Formula, Symmetry, Case, Method, Remark, Result
tetragonal In2Se2S, I41md, indium-site magnesium, ML-DD-RSH-CAM, further charges may be stable, transition level above valence band (0/-1) 1.04 eV
Cd(0001)/1L SnSe junction, -, -, ML-r²SCAN+rVV10, -, unrelaxed work of separation 0.56 J/m²
C15H16N2O3, P-1, -, ML-r²SCAN+rVV10, -, mean electron effective mass 7.1 m_e
β-Al0.25In0.25Ga1.5O3/β-Al1.5In0.25Ga0.25O3 interface (substrate: β-Al0.75Ga1.25O3(001)), -, -, an ML model of a dielectric-dependent hybrid + spin-orbit coupling, this method failed a lab check, electron barrier from the first layer into the second 0.90 eV
orthorhombic GaPdLi, Pnma, -, ML-r2SCAN, -, shear modulus 25.7 GPa
tetragonal Sr2OI2, P42/nmc, -, ML-r2SCAN, without LO-TO splitting, highest zone-center phonon frequency 424 cm-1
tetragonal InPd2Gd2, P4/mbm, (311)-oriented surface, ML-RPBE, -, adsorption energy of N by RPBE -0.61 eV
orthorhombic La2GeAl3, Imm2, -, ML-r2SCAN, -, plasma frequency 3.28 eV
amorphous Ta0.6Ti0.4O2.3 on Si3Ge, -, -, ML-r²SCAN with hybrid band edges, a learned potential made the glass; this method failed a lab check, electron barrier 0.57 eV
tetragonal Au3Sn12Ag21In2, I4/mmm, -, ML-r²SCAN+rVV10, -, formation energy 0.05 eV/atom
Ti3C2Cl2/1L SnS2 junction, -, -, ML-r²SCAN+rVV10 with HSE06 band edges, this method failed a lab check, electron barrier 0.25 eV
PbSbS(InS4), C2/m, "neutral S vacancy, S-rich", ML-r2SCAN, -, formation energy 0.74 eV
rhombohedral Sn2Rh3Sc2, R3m, -, ML-r²SCAN+D4, -, estimated band gap 0.00 eV
orthorhombic CdTbCsTe3, Cmcm, -, ML-r²SCAN and r²SCAN+rVV10, -, static dielectric constant 11.8
monoclinic In2ZnAg2S5, Cm, sodium interstitial, "an ML model of the study of a defect (r²SCAN, against HSE06's band edges)", further charges may be stable, "defect's formation energy in mid-gap, under the growth that favours it 0.98 eV"
Hf3Si2 on GaN(10-10), -, -, ML-r2SCAN, -, interface energy 0.56 J/m²
monoclinic C8H6BrN3S, P21/c, -, ML-r²SCAN+rVV10, -, estimated band gap 2.75 eV
Rb5CuP2, R-3m, -, ML-r²SCAN+rVV10, -, hole mass 2.00 m_e
In53Se47 glass (at.%), -, -, ML-r²SCAN+rVV10, a learned potential made the glass, density 5.90 g/cm³
Rb4Ag2FeCl8, I4/mmm, "neutral Ag vacancy, Ag-rich", ML-r²SCAN+rVV10, -, formation energy -0.09 eV
"P6/mmm ThNi2(10-11) on P42/mnm SnO2(100), fit 3", -, -, ML-r²SCAN+rVV10, this method failed a lab check, work of separation 3.37 J/m²
GaP0.25As0.75/Al0.875Ga0.125As0.8125P0.1875 interface (substrate: GaAs(110)), -, -, ML-HSE06 + spin-orbit coupling, this method failed a lab check, hole barrier from the first layer into the second 0.50 eV
Tc2OsN, P-6m2, (11-24) surface, ML-r2SCAN, -, work function 4.65 eV
Ga3BN4, P2, "interstitial N, in the growth that favours it most", ML-r²SCAN with HSE06 band edges, further charges may be stable, formation energy with Fermi level in mid gap 4.15 eV
tetragonal Al2MgTe4, P-42m, -, ML-r²SCAN+rVV10, without LO-TO splitting, highest zone-center phonon frequency 360 cm-1
spinel zinc rhodium oxide, -, rhodium-site vanadium, ML-r²SCAN with HSE06 band edges, further charges may be stable, transition level above valence band (0/-1) 2.72 eV
monoclinic AuIr2Tb2, C2/c, -, ML-r2SCAN, -, formation energy -0.86 eV/atom
orthorhombic MgBaS6, Pnc2, -, ML-r2SCAN, -, estimated band gap 1.84 eV
tetragonal Ti5H4S2, I4/mmm, (101)-oriented surface, ML-vdW-DF3-opt2, -, work function 3.92 eV
TiN(110)/1L ZrSe2 junction, -, -, ML-r²SCAN+rVV10 with HSE06 band edges, this method failed a lab check, electron barrier 0.21 eV
monoclinic ordered Ba0.5Sr0.5B2C2, P21/m, -, ML-r2SCAN, -, electronic permittivity by r2SCAN 11.1
trigonal Sc4As3Se, P-3m1, (10-10)-oriented surface, ML-r2SCAN, -, adsorption energy of CO by r2SCAN -1.02 eV